Rough figures, taken from calculations and perturbed at random

Task: estimate the approximate HSE06 result for Al on Zn's site next to Cl on Se's site in zinc-blende ZnSe (remark: the host may rearrange around Al_Zn–Cl_Se(0)).
Answer: binding energy at E_F = the conduction band's bottom 0.09 eV

Q: What does approximate r2SCAN give for interstitially diffusing Mo [+2] in InGaAs2 in P-4m2 (ordered zinc-blende, unpaired electrons: 2) (remark: The search reached its limit of time before it had tried every likely hop, so a lower path is likelier than usual; If the spin changes on the way, to 4 unpaired electrons, the barrier in r2SCAN could be as low as 0.62 eV; If the spin changes on the way, to 4 unpaired electrons, the barrier in HSE06 could be as low as 0.62 eV)?
A: The migration barrier (within the (0 0 1) plane) is 1.02 eV.

Task: estimate the approximate HSE06 result for a nearest-neighbor pair of an Al vacancy and substitutional Hf on the Al sublattice in theta-Al2O3.
Answer: -1/-2 thermodynamic level (from VBM) 1.88 eV

Task: estimate the approximate HSE06 result for the Ta_Sn-V_Sn complex in rutile SnO2 (remark: the host may rearrange around Ta_Sn–v_Sn(0); Ta_Sn–v_Sn can rearrange into a lower defect; v_Sn(0) can rearrange into a lower defect; the host may rearrange around v_Sn(0); v_Sn can rearrange into a lower defect).
Answer: neutral binding energy 2.6 eV

Task: estimate the approximate HSE06 result for C at a site normally held by Ge adjacent to N on the Ge sublattice in diamond-cubic Ge in Fd-3m.
Answer: charge-conserving binding energy for C_Ge(0) + N_Ge(0) → C_Ge–N_Ge(0) 0.99 eV

Task: estimate the approximate HSE06 result for the Al_Si-V_N complex in orthorhombic Si2N2O (remark: Al_Si–v_N(+2) can rearrange into a lower defect; Al_Si–v_N can rearrange into a lower defect).
Answer: depth of the +2/0 level below the CBM 5.9 eV

Task: estimate the approximate HSE06 result for a vacancy left by a missing Mg atom as a nearest neighbour of substitutional N on the O site in periclase (MgO) (remark: N_O–v_Mg can rearrange into a lower defect).
Answer: binding energy for N_O(+1) + v_Mg(0) → N_O–v_Mg(+1) 3.69 eV

Task: estimate the approximate HSE06 result for a vacancy of Si next to interstitial H in zinc-blende SiGe in F-43m (an ordered alloy).
Answer: location of ε(-1/-2) above the valence band edge 0.93 eV

Q: What does approximate HSE06 give for a vacant Be site in wurtzite BeO?
A: The transition level below conduction band (-1/-2) is 7.37 eV.

Task: estimate the approximate HSE06 result for N replacing an O atom next to substitutional Na on the Cu sublattice in Cu2O in Pn-3m.
Answer: complex binding energy with E_F at mid-gap -0.93 eV

Task: estimate the approximate HSE06 result for O substituting for N next to Sn at a Ga site in wurtzite GaN.
Answer: binding energy for O_N(+1) + Sn_Ga(+1) + 2 e⁻ → O_N–Sn_Ga(0) 0.95 eV

Task: estimate the approximate HSE06 result for a single Ca atom replacing Ga and substitutional Si on the Ga site on neighbouring sites in β-Ga2O3.
Answer: neutral-state association energy 3.99 eV

Q: What does approximate HSE06 give for the P_Si substitutional defect adjacent to S occupying one C site in 4H-SiC in P63mc?
A: The (+3/+2) level measured from the valence band maximum is 1.67 eV.

Q: What does approximate HSE06 give for Nb at a Hf site paired with a N_i interstitial in m-HfO2 (remark: Nb_Hf–N_i can rearrange into a lower defect; N_i can rearrange into a lower defect)?
A: The binding energy (positive if they attract) (Nb_Hf(+1) + N_i(-1) → Nb_Hf–N_i(0)) is 0.52 eV.

Task: estimate the approximate HSE06 result for N substituting for O in alpha-quartz SiO2.
Answer: +1/0 charge-state transition energy above the VBM 1.31 eV

Task: estimate the approximate HSE06 result for a nearest-neighbor pair of a N_i interstitial and O replacing a N atom in wurtzite AlN in P63mc (remark: O_N–N_i(+2) is lower with its parts further apart; the host may rearrange around O_N–N_i(+2)).
Answer: pair binding energy at total charge +2 -1.49 eV

Task: estimate the approximate HSE06 result for a single F atom replacing O adjacent to a vacancy left by a missing O atom in bixbyite Sc2O3.
Answer: charge-conserving binding energy for F_O(+1) + v_O(+2) → F_O–v_O(+3) -0.1 eV

Task: estimate the approximate r2SCAN result for interstitially diffusing Ga in charge state +3 in fluorite CaF2 (remark: r2SCAN's barrier changed by -0.60 eV from the smaller supercell to the larger, so it may not be converged in the cell's size).
Answer: migration barrier (in all three dimensions) 1.92 eV

Task: estimate the approximate HSE06 result for the V_N-V_Si complex in beta-Si3N4 in P63/m (remark: v_Si can rearrange into a lower defect).
Answer: binding energy of the neutral pair 5.83 eV

Q: What does approximate HSE06 give for a vacant B site next to an extra, interstitial H atom in h-BN in P63/mmc?
A: The transition level below conduction band (0/-1) is 4.02 eV.

Task: estimate the approximate r2SCAN result for mobile interstitial F in TaN in P-6m2 (WC-type) (remark: In r2SCAN a form with the displaced host atom further from the guest, or the host further rearranged, lies up to 1.2 eV below the lowest compact form).
Answer: long-range migration barrier (along [0 0 1]) 4.22 eV

Task: estimate the approximate HSE06 result for substitutional Sc on the Ti site adjacent to substitutional Sc on the Ti site in tetragonal SrTiO3 (remark: sensitive to the host's soft mode; the perfect host can distort, which the reference lacks).
Answer: 0/-2 level, VBM-referenced 1.21 eV

Q: What does approximate HSE06 give for the nearest-neighbour configuration of Zr occupying one Y site and the Al_Y substitutional defect in cubic Y2O3 in Ia-3?
A: The +2/+1 level below the conduction band minimum is 4.94 eV.

Task: estimate the approximate HSE06 result for a vacancy left by a missing Zr atom paired with a vacant O site at nearest-neighbour distance in monoclinic ZrO2 in P21/c (remark: v_Zr can rearrange into a lower defect).
Answer: complex binding energy, v_O(+2) + v_Zr(-4) → v_O–v_Zr(-2) 3.37 eV